Output of a DFT surrogate for materials that may not exist

Calculations on Bi4As2O3 in C2/m, No. 12 with ML-r2SCAN+rVV10 yield a magnetization M of 0.000 μB/atom.